| Crystal | Theory | Remark | Threshold voltage shift [V] |
|---|---|---|---|
| amorphous SiO2/HfO2 with an oxide layer of 75% Cs and 25% Lu | ML-r²SCAN | a learned potential made the glass; this method failed a lab check; the HfO2 is largely crystalline | -1.739 |
| amorphous SiO2–HfO2 dielectric stack incorporating a layer of Y–Ta–O with cation fractions of 75% Y and 25% Ta | ML-r²SCAN | a learned potential made the glass; this method failed a lab check; the HfO2 is largely crystalline | -0.284 |
| amorphous SiO2–HfO2 dielectric stack incorporating a layer of Ho–W–O with cation fractions of 75% Ho and 25% W | ML-r²SCAN | a learned potential made the glass; this method failed a lab check; the HfO2 is largely crystalline | -0.231 |
| amorphous SiO2–HfO2 dielectric stack incorporating a layer of Li–P–O with cation fractions of 75% Li and 25% P | ML-r²SCAN | a learned potential made the glass; this method failed a lab check; the HfO2 is largely crystalline | -0.783 |
| amorphous SiO2/HfO2 with an oxide layer of B | ML-r²SCAN | a learned potential made the glass; this method failed a lab check; the HfO2 is largely crystalline | -0.140 |
| amorphous SiO2–HfO2 dielectric stack incorporating a layer of Ra–Sc–O with cation fractions of 75% Ra and 25% Sc | ML-r²SCAN | a learned potential made the glass; this method failed a lab check; the HfO2 is largely crystalline | -0.915 |
| amorphous SiO2/HfO2 with an oxide layer of 50% Nb and 50% Tb | ML-r²SCAN | a learned potential made the glass; this method failed a lab check; the HfO2 is largely crystalline | -0.189 |
| amorphous SiO2–HfO2 dielectric stack incorporating a layer of Sc–Th–O with cation fractions of 75% Sc and 25% Th | ML-r²SCAN | a learned potential made the glass; this method failed a lab check; the HfO2 is largely crystalline | -0.186 |
| amorphous SiO2–HfO2 dielectric stack incorporating a layer of Nd–Ta–O with cation fractions of 50% Nd and 50% Ta | ML-r²SCAN | a learned potential made the glass; this method failed a lab check; the HfO2 is largely crystalline | -0.300 |
| amorphous SiO2–HfO2 dielectric stack incorporating a layer of Mo–Lu–O with cation fractions of 50% Mo and 50% Lu | ML-r²SCAN | a learned potential made the glass; this method failed a lab check; the HfO2 is largely crystalline | -0.114 |
| amorphous SiO2/HfO2 with an oxide layer of 75% Ge and 25% Sn | ML-r²SCAN | a learned potential made the glass; this method failed a lab check; the HfO2 is largely crystalline | -0.081 |
| amorphous SiO2–HfO2 dielectric stack incorporating a layer of Zr–Al–O with cation fractions of 75% Zr and 25% Al | ML-r²SCAN | a learned potential made the glass; this method failed a lab check; the HfO2 is largely crystalline | -0.028 |
| amorphous SiO2/HfO2 with an oxide layer of 50% Ga and 50% Gd | ML-r²SCAN | a learned potential made the glass; this method failed a lab check; the HfO2 is largely crystalline | -0.207 |
| a-SiO2/a-HfO2 (U oxide layer) | ML-r²SCAN | a learned potential made the glass; this method failed a lab check; the HfO2 is largely crystalline | -0.257 |
| amorphous SiO2/HfO2 with an oxide layer of 75% Cs and 25% Be | ML-r²SCAN | a learned potential made the glass; this method failed a lab check; the HfO2 is largely crystalline | -1.914 |
| amorphous SiO2/HfO2 with an oxide layer of 75% Sn and 25% Mg | ML-r²SCAN | a learned potential made the glass; this method failed a lab check; the HfO2 is largely crystalline | -0.097 |
| amorphous SiO2/HfO2 with an oxide layer of 50% Cs and 50% Na | ML-r²SCAN | a learned potential made the glass; this method failed a lab check; the HfO2 is largely crystalline | -2.055 |
| a-SiO2/a-HfO2 (Al oxide layer) | ML-r²SCAN | a learned potential made the glass; this method failed a lab check; the HfO2 is largely crystalline | 0.200 |
| amorphous SiO2–HfO2 dielectric stack incorporating a layer of Zr–Nb–O with cation fractions of 75% Zr and 25% Nb | ML-r²SCAN | a learned potential made the glass; this method failed a lab check; the HfO2 is largely crystalline | -0.087 |
| amorphous SiO2–HfO2 dielectric stack incorporating a layer of Ta–La–O with cation fractions of 75% Ta and 25% La | ML-r²SCAN | a learned potential made the glass; this method failed a lab check; the HfO2 is largely crystalline | -0.264 |
| amorphous SiO2/HfO2 with an oxide layer of 50% Mo and 50% P | ML-r²SCAN | a learned potential made the glass; this method failed a lab check; the HfO2 is largely crystalline | -0.358 |
| amorphous SiO2/HfO2 with an oxide layer of 75% Ti and 25% Ca | ML-r²SCAN | a learned potential made the glass; this method failed a lab check; the HfO2 is largely crystalline | -0.266 |
| amorphous SiO2/HfO2 with an oxide layer of 75% Gd and 25% Pr | ML-r²SCAN | a learned potential made the glass; this method failed a lab check; the HfO2 is largely crystalline | -0.496 |
| amorphous SiO2/HfO2 with an oxide layer of 75% Th and 25% Nb | ML-r²SCAN | a learned potential made the glass; this method failed a lab check; the HfO2 is largely crystalline | -0.289 |
| amorphous SiO2–HfO2 dielectric stack incorporating a layer of Zr–Po–O with cation fractions of 75% Zr and 25% Po | ML-r²SCAN | a learned potential made the glass; this method failed a lab check; the HfO2 is largely crystalline | -0.532 |
| amorphous SiO2–HfO2 dielectric stack incorporating a layer of V–Li–O with cation fractions of 75% V and 25% Li | ML-r²SCAN | a learned potential made the glass; this method failed a lab check; the HfO2 is largely crystalline | -0.522 |
| amorphous SiO2–HfO2 dielectric stack incorporating a layer of Tc–Pb–O with cation fractions of 75% Tc and 25% Pb | ML-r²SCAN | a learned potential made the glass; this method failed a lab check; the HfO2 is largely crystalline | -0.436 |
| amorphous SiO2/HfO2 with an oxide layer of 50% In and 50% Ho, at 10.9×10¹⁴ cations/cm² | ML-r²SCAN | a learned potential made the glass; this method failed a lab check; the HfO2 is largely crystalline | -0.222 |
| amorphous SiO2–HfO2 dielectric stack incorporating a layer of Ga–Li–O with cation fractions of 75% Ga and 25% Li | ML-r²SCAN | a learned potential made the glass; this method failed a lab check; the HfO2 is largely crystalline | -0.296 |
| amorphous SiO2–HfO2 dielectric stack incorporating a layer of P–Tc–O with cation fractions of 75% P and 25% Tc | ML-r²SCAN | a learned potential made the glass; this method failed a lab check; the HfO2 is largely crystalline | -0.459 |
| amorphous SiO2–HfO2 dielectric stack incorporating a layer of La–W–O with cation fractions of 50% La and 50% W | ML-r²SCAN | a learned potential made the glass; this method failed a lab check; the HfO2 is largely crystalline | -0.418 |
| amorphous SiO2–HfO2 dielectric stack incorporating a layer of Sc–Nd–O with cation fractions of 75% Sc and 25% Nd | ML-r²SCAN | a learned potential made the glass; this method failed a lab check; the HfO2 is largely crystalline | -0.256 |